{"formula": "LaBa2SbO6", "sg": "No. 225", "xc": "ML-r2SCAN+rVV10", "isotopically pure average lattice thermal conductivity at 300 K (r2SCAN, BTE) [W/m·K]": 2.06}
{"formula": "Sr5Ni2Zn", "sg": "I4/mcm", "case": "(001) surface", "xc": "ML-r2SCAN", "vacuum work function [eV]": 2.96}
{"formula": "Tm2SiSb2S9", "sg": "No. 15", "xc": "ML-r2SCAN, without spin-orbit coupling, over all directions", "CBM effective mass [mₑ]": 1.30}
{"formula": "Sr4InO5", "sg": "I4", "xc": "ML-r2SCAN", "plasma frequency [eV]": 1.81}
{"formula": "Re4Sc4C7", "sg": "No. 160", "xc": "ML-r2SCAN", "shear elastic modulus [GPa]": 158}
{"formula": "amorphous In67Sn21Pb12 oxide", "xc": "ML-r2SCAN+rVV10", "remark": "a learned potential made the glass", "Young's modulus (Y) [GPa]": 95}
{"formula": "NbAl3O4", "sg": "No. 194", "xc": "ML-r2SCAN, quasi-harmonic to first order", "r2SCAN-calculated average linear thermal expansivity at T = 300 K [×10⁻⁶ K⁻¹]": 6.4}
{"formula": "In2CoLa6C", "sg": "No. 148", "case": "(21-31)-oriented surface", "xc": "ML-r2SCAN", "surface energy σ [J/m2]": 0.80}
{"formula": "C3H8ClNO2", "sg": "No. 14", "xc": "ML-r2SCAN+rVV10", "CBM effective mass [mₑ]": 3.9}
{"formula": "TiTl2BaO4", "sg": "No. 148", "xc": "ML-r2SCAN", "remark": "without LO-TO splitting", "highest optical phonon frequency at Γ [cm-1]": 755}
{"formula": "Zn2CO4", "sg": "No. 95", "case": "(110)-oriented surface", "xc": "ML-r2SCAN+rVV10", "ionization energy [eV]": 6.60}
{"formula": "Mg6YNd", "sg": "No. 215", "xc": "ML-r2SCAN", "compression modulus [GPa]": 40.1}
{"formula": "Au3Ag2Pd3", "sg": "No. 119", "case": "(114)-oriented surface", "xc": "ML-r2SCAN", "vacuum work function [eV]": 5.02}
{"formula": "AuRh4Ni3Cu4", "sg": "No. 47", "xc": "ML-r2SCAN", "plasma frequency [eV]": 4.61}
{"formula": "NpGa2LaO7", "sg": "No. 160", "xc": "ML-HSE06", "high-frequency dielectric constant": 4.44}
{"formula": "BeAu2SiSe4", "sg": "I-4", "xc": "ML-r2SCAN+rVV10", "CBM effective mass [mₑ]": 0.111}
{"formula": "Ga2K3As3", "sg": "No. 11", "case": "point defect V_{As}, growth conditions most conducive to defect formation", "xc": "ML-r2SCAN+rVV10 with HSE06 band edges", "remark": "further charges may be stable", "formation energy with the Fermi level at midgap [eV]": 1.22}
{"formula": "iodine in aluminum at 650 K", "xc": "ML-r2SCAN", "segregation free energy at grain boundaries (ΔF_seg) [eV]": -1.78}
{"formula": "Ga8Ir3Tb3", "sg": "No. 71", "xc": "ML-r2SCAN", "shear elastic modulus [GPa]": 61}
{"formula": "Bi15Sn2Tl3", "sg": "No. 187", "xc": "ML-r2SCAN+rVV10", "compression modulus [GPa]": 40.3}
{"formula": "ZrN(100)/single-layer PbI2", "xc": "ML-r2SCAN+rVV10", "ideal work of separation (unrelaxed) [J/m2]": 1.53}
{"formula": "La2BaO4", "sg": "No. 156", "xc": "ML-r2SCAN+rVV10", "CBM effective mass [mₑ]": 1.01}
{"formula": "Nb(100)/single-layer MoTe2", "xc": "ML-r2SCAN+rVV10 with HSE06 band edges", "remark": "this method failed a lab check", "ΦBn [eV]": 0.66}
{"formula": "GaSiTe", "sg": "No. 186", "xc": "ML-r2SCAN", "estimated band gap [eV]": 0.86}